Estimates for ideal, clean interfaces

Q: What does ML-predicted r2SCAN+rVV10 give for a film of NdPt<sub>2</sub>(110) on CaS(100) (remark: this method failed a lab check: work of separation)?
A: The work per unit area to separate the interface into two free surfaces is 1.3 J/m^2.

Task: estimate the ML-predicted r2SCAN+rVV10 result for Pnma CuSbS2(001) on Cmcm Sr3Sn2O7(100).
Answer: work per unit area to separate the interface into two free surfaces 0.6 J/m^2

Q: What does ML-predicted r2SCAN+rVV10 give for a film of Hf<sub>5</sub>Te<sub>4</sub>(110) on CaMoO<sub>4</sub>(001) (remark: this method failed a lab check: work of separation)?
A: The work per unit area to separate the interface into two free surfaces is 1.05 J/m^2.

Q: What does ML-predicted r2SCAN+rVV10 give for I41/amd YSi2(103) on P63/mmc SrAgP(10-10) (remark: this method failed a lab check: work of separation)?
A: The work per unit area to separate the interface into two free surfaces is 0.92 J/m^2.

Q: What does ML-predicted r2SCAN+rVV10 give for a film of Cu(110) on ZrS<sub>2</sub>(0001) (remark: this method failed a lab check: work of separation)?
A: The work per unit area to separate the interface into two free surfaces is 1.22 J/m^2.

Task: estimate the ML-predicted r2SCAN+rVV10 result for a film of Cs<sub>2</sub>PbCl<sub>6</sub>(100) on rhombohedral LaAlO<sub>3</sub>(01-12).
Answer: work per unit area to separate the interface into two free surfaces 0.65 J/m^2

Task: estimate the ML-predicted r2SCAN+rVV10 result for I4/mcm W5Si3(110) on P3121 GeO2(10-11) (remark: this method failed a lab check: work of separation).
Answer: work per unit area to separate the interface into two free surfaces 2.49 J/m^2

Task: estimate the ML-predicted r2SCAN+rVV10 result for a film of Cd(10-10) on CuRhO<sub>2</sub>(10-14) (remark: this method failed a lab check: work of separation).
Answer: work per unit area to separate the interface into two free surfaces 2.13 J/m^2

Task: estimate the ML-predicted r2SCAN+rVV10 result for a film of BaF<sub>2</sub>(111) on SrCl<sub>2</sub>(111).
Answer: work per unit area to separate the interface into two free surfaces 0.37 J/m^2

Q: What does ML-predicted r2SCAN+rVV10 give for the Ga<sub>2</sub>O<sub>3</sub>(11−20) (corundum type)/Cu<sub>3</sub>Au(111) interface (remark: this method failed a lab check: a work of adhesion's change between two substrates)?
A: The reversible work per unit area to separate the interface into two free surfaces is 1.17 J/m^2.

Task: estimate the ML-predicted r2SCAN+rVV10 result for the rock salt-structured TiC(110)/Ca(001) interface (remark: this method has passed no lab check, and failed one on pairs that react).
Answer: reversible work per unit area to separate the interface into two free surfaces 2.75 J/m^2

Task: estimate the ML-predicted r2SCAN+rVV10 result for a film of NbP(101) on ZrRu(100).
Answer: work per unit area to separate the interface into two free surfaces 4.39 J/m^2

Task: estimate the ML-predicted r2SCAN+rVV10 result for a film of TiAl(110) on SrF<sub>2</sub>(110) (remark: this method failed a lab check: work of separation).
Answer: work per unit area to separate the interface into two free surfaces 0.7 J/m^2

Q: What does ML-predicted r2SCAN+rVV10 give for a film of Zr<sub>5</sub>Al<sub>3</sub>C(10-10) on NbO(100)?
A: The work per unit area to separate the interface into two free surfaces is 3.26 J/m^2.

Task: estimate the ML-predicted r2SCAN+rVV10 result for a film of YH<sub>2</sub>(111) on TeO<sub>3</sub>(0001) (remark: this method failed a lab check: work of separation).
Answer: work per unit area to separate the interface into two free surfaces 6.32 J/m^2

Q: What does ML-predicted r2SCAN+rVV10 give for a film of MgSc<sub>2</sub>S<sub>4</sub>(110) on SrO(100)?
A: The work per unit area to separate the interface into two free surfaces is 0.85 J/m^2.

Task: estimate the ML-predicted r2SCAN+rVV10 result for Ti(0001) on MoB2(10−14) (rhombohedral MoB2 structure) (remark: this method has passed no lab check, and failed one on pairs that react).
Answer: reversible work per unit area to separate the interface into two free surfaces 5.36 J/m^2

Task: estimate the ML-predicted r2SCAN+rVV10 result for a film of ThRh<sub>3</sub>(110) on Nb<sub>3</sub>B<sub>4</sub>(001).
Answer: work per unit area to separate the interface into two free surfaces 5.17 J/m^2

Q: What does ML-predicted r2SCAN+rVV10 give for a film of CoAl<sub>2</sub>O<sub>4</sub>(100) on V<sub>2</sub>Se<sub>9</sub>(110)?
A: The work per unit area to separate the interface into two free surfaces is 1.09 J/m^2.

Task: estimate the ML-predicted r2SCAN+rVV10 result for Pnma TiB(001) on P6/mmm YGa2(10-11).
Answer: work per unit area to separate the interface into two free surfaces 2.86 J/m^2

Task: estimate the ML-predicted r2SCAN+rVV10 result for a film of Ac(111) on Ta<sub>2</sub>C(0001).
Answer: work per unit area to separate the interface into two free surfaces 2.78 J/m^2

Task: estimate the ML-predicted r2SCAN+rVV10 result for a film of Fe<sub>4</sub>N(111) on Tm(0001).
Answer: work per unit area to separate the interface into two free surfaces 3.73 J/m^2

Q: What does ML-predicted r2SCAN+rVV10 give for a film of Sc<sub>3</sub>InN(110) on TbHg(110)?
A: The work per unit area to separate the interface into two free surfaces is 2.15 J/m^2.

Q: What does ML-predicted r2SCAN+rVV10 give for a film of Ni(100) on HfRu(111)?
A: The work per unit area to separate the interface into two free surfaces is 4.18 J/m^2.

Q: What does ML-predicted r2SCAN+rVV10 give for P-3m1 Ta2C(10-10) on Pnma Ca2Si(001) (remark: this method failed a lab check: work of separation)?
A: The work per unit area to separate the interface into two free surfaces is 2.85 J/m^2.

Task: estimate the ML-predicted r2SCAN+rVV10 result for a film of Cr<sub>2</sub>AlC(0001) on CaTe(100) (remark: this method failed a lab check: work of separation).
Answer: work per unit area to separate the interface into two free surfaces 1.39 J/m^2

Q: What does ML-predicted r2SCAN+rVV10 give for a film of FePt(001) on Hf<sub>2</sub>Te(001)?
A: The work per unit area to separate the interface into two free surfaces is 2.26 J/m^2.

Q: What does ML-predicted r2SCAN+rVV10 give for a film of ZrB<sub>2</sub>(0001) on Sr<sub>2</sub>TiO<sub>4</sub>(110) (remark: this method failed a lab check: work of separation)?
A: The work per unit area to separate the interface into two free surfaces is 1.83 J/m^2.

Task: estimate the ML-predicted r2SCAN+rVV10 result for a film of PrMg<sub>2</sub>(110) on NdMg<sub>2</sub>(110).
Answer: work per unit area to separate the interface into two free surfaces 2.2 J/m^2

Q: What does ML-predicted r2SCAN+rVV10 give for P63/mmc Ru2B3(10-12) on Pm-3m Ni3Si(110)?
A: The work per unit area to separate the interface into two free surfaces is 4.76 J/m^2.

Q: What does ML-predicted r2SCAN+rVV10 give for a film of VTc(111) on TlI(001) (remark: this method failed a lab check: work of separation)?
A: The work per unit area to separate the interface into two free surfaces is 1.47 J/m^2.

Q: What does ML-predicted r2SCAN+rVV10 give for a film of NbPd<sub>3</sub>(001) on PbS(100) (remark: this method failed a lab check: work of separation)?
A: The work per unit area to separate the interface into two free surfaces is 2.04 J/m^2.